Machine-learning estimates.

Compound, Space group, System, Functional, Remark, Result
Cd₃Hf/a-Al₂O₃ interface, -, -, ML-DFT (r2SCAN), a learned potential made the glass, unrelaxed work of separation 0.9 J m-2
hexagonal Au₇₂AgLa₂₃, No. 187, -, ML-DFT (r2SCAN), -, heat of formation -0.7 eV per atom
VSi2, P-42m, "Si migration by the vacancy mechanism, path: the easiest", ML-r²SCAN on a learned potential's paths, -, Em 0.5 eV
(110) orthorhombic NiCrAs₂ surface, No. 31, -, ML-DFT (r2SCAN), -, WF 5.0 eV